Surrogate-model predictions for materials that may not exist (not first-principles results):

ML-r2SCAN with HSE06 band edges gives Er5Si3 on AlGaSb2(001) (remark: this method failed a lab check; 4f levels left out) an n-type barrier height of 0.3 eV. ML-r2SCAN with HSE06 band edges gives TaB/Si (111), with segregated Ti (remark: this method failed a lab check) an n-type barrier height of 0.5 eV. ML-r2SCAN with HSE06 band edges predicts that WRh3 on N-terminated diamond(111) (remark: this method failed a lab check) has an n-type barrier height of 1.4 eV. ML-r2SCAN with HSE06 band edges predicts that LaS/AlGaSb<sub>2</sub> (001) (remark: this method failed a lab check) has an n-type barrier height of 0.6 eV. ML-r2SCAN with HSE06 band edges predicts that PtAl<sub>2</sub>/6H-SiC (000-1) (remark: this method failed a lab check) has an n-type barrier height of 1.2 eV. ML-r2SCAN with HSE06 band edges gives LaRu<sub>2</sub>/diamond (111) (remark: this method failed a lab check) an n-type barrier height of 4.0 eV. ML-r2SCAN with HSE06 band edges gives Zr<sub>5</sub>Si<sub>3</sub>/3C-SiC (110) (remark: this method failed a lab check) an n-type barrier height of 0.5 eV. ML-r2SCAN with HSE06 band edges gives MgPd/H-terminated diamond (001) (remark: this method failed a lab check) an n-type barrier height of 4.6 eV. ML-r2SCAN with HSE06 band edges gives VAu<sub>2</sub>/Ge (001) (remark: this method failed a lab check) an n-type barrier height of 0.6 eV. ML-r2SCAN with HSE06 band edges predicts that PtSn/6H-SiC (0001) (remark: this method failed a lab check) has an n-type barrier height of 1.5 eV. ML-r2SCAN with HSE06 band edges predicts that TiFe2 on ZnO(000-1) (remark: this method failed a lab check) has an n-type barrier height of 0.1 eV. ML-r2SCAN with HSE06 band edges gives PtGe<sub>2</sub>/Ge (111) (remark: this method failed a lab check) an n-type barrier height of 0.7 eV. ML-r2SCAN with HSE06 band edges gives GdSi<sub>2</sub>/ZnO (0001) (remark: this method failed a lab check; 4f levels left out) an n-type barrier height of -0.7 eV. ML-r2SCAN with HSE06 band edges predicts that CaAg on ZnO(0001) (remark: this method failed a lab check) has an n-type barrier height of -0.3 eV. ML-r2SCAN with HSE06 band edges gives ScPd<sub>3</sub>/AlGaN<sub>2</sub> (0001) (remark: this method failed a lab check) an n-type barrier height of 2.2 eV. ML-r2SCAN with HSE06 band edges gives Zr<sub>5</sub>Te<sub>4</sub>/β-Ga<sub>2</sub>O<sub>3</sub> (001) (remark: this method failed a lab check) an n-type barrier height of -0.1 eV. ML-r2SCAN with HSE06 band edges gives ScGa<sub>3</sub>/AlGaN<sub>2</sub> (0001) (remark: this method failed a lab check) an n-type barrier height of 1.7 eV. ML-r2SCAN with HSE06 band edges predicts that AuCu/Si (001) (remark: this method failed a lab check) has an n-type barrier height of 0.6 eV. ML-r2SCAN with HSE06 band edges gives TiB on diamond(111) (remark: this method failed a lab check) an n-type barrier height of 4.2 eV. ML-r2SCAN with HSE06 band edges gives RhIn/BeTe (001) (remark: this method failed a lab check) an n-type barrier height of 1.9 eV. ML-r2SCAN with HSE06 band edges gives YZn/InAlP<sub>2</sub> (001) (remark: this method failed a lab check) an n-type barrier height of 0.8 eV. ML-r2SCAN with HSE06 band edges gives ZrNi2Ga on c-BN(110) (remark: this method failed a lab check) an n-type barrier height of 2.8 eV. ML-r2SCAN with HSE06 band edges gives Rh<sub>2</sub>Sn/diamond (111) (remark: this method failed a lab check) an n-type barrier height of 4.2 eV. ML-r2SCAN with HSE06 band edges predicts that LaIr<sub>2</sub>/N-terminated diamond (001) (remark: this method failed a lab check) has an n-type barrier height of 3.5 eV.